Surrogate-model predictions

According to ML-r2SCAN+rVV10, I4/mcm Mo2B(101) on Cmcm Y3Ge4(001) has a work per unit area to separate the interface into two free surfaces of 3.5 J m⁻².

According to ML-r2SCAN+rVV10, Al(111) on TiC(110) (rock salt structure) (remark: this method has passed no lab check, and failed one on pairs that react) has a reversible work per unit area to separate the interface into two free surfaces of 3.8 J m⁻².

At the ML-r2SCAN+rVV10 level, the Ta(110)/Zr2Si(211) interface shows a work per unit area to separate the interface into two free surfaces of 4.3 J m⁻².

According to ML-r2SCAN+rVV10, the interface between Sr(001) and MgB2(10−11) (aluminium diboride structure) (remark: this method has passed no lab check, and failed one on pairs that react) has a reversible work per unit area to separate the interface into two free surfaces of 1.6 J m⁻².

At the ML-r2SCAN+rVV10 level, the LuPd(110)/V3B4(001) interface shows a work per unit area to separate the interface into two free surfaces of 3.4 J m⁻².

According to ML-r2SCAN+rVV10, the Y2BiO2(001)/Ba3TiS5(001) interface (remark: this method failed a lab check: work of separation) has a work per unit area to separate the interface into two free surfaces of 1.1 J m⁻².

At the ML-r2SCAN+rVV10 level, the ZrB12(111)/rhombohedral LaAlO3(0001) interface (remark: this method failed a lab check: work of separation) shows a work per unit area to separate the interface into two free surfaces of 1.1 J m⁻².

According to ML-r2SCAN+rVV10, the Ta5B6(010)/AlAs(100) interface (remark: this method failed a lab check: work of separation) has a work per unit area to separate the interface into two free surfaces of 1.9 J m⁻².

At the ML-r2SCAN+rVV10 level, the Pt2Si3(0001)/MoN(11-20) interface shows a work per unit area to separate the interface into two free surfaces of 3.2 J m⁻².

According to ML-r2SCAN+rVV10, the interface between TiAl(101) and TiSi2(111) (C49 structure) (remark: this method has passed no lab check, and failed one on pairs that react) has a reversible work per unit area to separate the interface into two free surfaces of 3.2 J m⁻².

At the ML-r2SCAN+rVV10 level, the Ta2B(101)/Ti6Ge5(011) interface shows a work per unit area to separate the interface into two free surfaces of 4.3 J m⁻².

According to ML-r2SCAN+rVV10, P4/mmm CoPt(100) on F-43m YNiSb(110) (remark: this method failed a lab check: work of separation) has a work per unit area to separate the interface into two free surfaces of 3.3 J m⁻².